triclinic As6Hg2Sr3Zn4 (space group No. 1) by ML-r²SCAN -> vibrational free energy at 1000 K -485 meV per atom
orthorhombic I5K2U (space group No. 62) by ML-r2SCAN+U+rVV10 -> vibrational free energy at 1000 K -602 meV per atom
orthorhombic Ca4ClMg4P5 (space group No. 65) by ML-r²SCAN -> vibrational free energy at 1000 K -326 meV per atom
triclinic ordered Cd0.5Zn0.5S (space group No. 1) by ML-r²SCAN -> vibrational free energy at 1000 K -385 meV per atom